At the ML-r²SCAN+rVV10 shifted to the HSE06 gap level, CsAlZnBr6 [P-31c, no. 163] shows an ordinary index no at 589 nm (E ⊥ c) of 1.83.
According to ML-DFT (r2SCAN), SrMgZnF6 [C2/c] (at 300 K) has a c-axis lattice thermal conductivity of 2.65 W/(m K).
According to ML-DFT (r2SCAN), SrPdPuSe3 [Cmcm, no. 63] has a Fermi-level density of states g(EF) in the presence of SOC of 0.510 per eV per atom.
According to ML-r²SCAN with spin–orbit coupling, ZrTi2MoH16C19 [C2/m, no. 12] has a VB spin-splitting coefficient α of 0.0000 eV Å.
At the ML-r²SCAN+U level, CaCoRh6O11 [R3, no. 146] shows a phonon free energy at 200 K of 62.9 meV/atom.
According to ML-DFT (r2SCAN), Zr2ReAl [Fm-3m] has a mass per unit volume of 8.90 g/cm³.
According to ML-r²SCAN+rVV10, Ta2GeTe [P-6m2, no. 187] has a mean sound velocity vm of 2.78 km/s.
According to ML-DFT (r2SCAN), BaNi5Sb2 [Immm, no. 71] has an elastic stiffness constant C13 of 65 GPa.
At the ML-DFT (r2SCAN) level, AgAl4Bi [C2/m] shows an interband part of Im ε(ω) at a photon energy of 1.25 eV of 54.0.
At the ML-DFT (r2SCAN) level, Ca7Zn6S [R3m, no. 160] shows an elastic stiffness constant C33 of 58 GPa.
At the ML-r²SCAN+U level, Gd2Sc2Nb2Ni6O17 [P2_1/c, no. 14] shows a V/N of 11.1 A^3/atom.
At the ML-DFT (r2SCAN) level, NaNdGe2O6 [Pmc2_1, no. 26] shows a maximum longitudinal piezoelectric strain constant of 2.4 pC/N.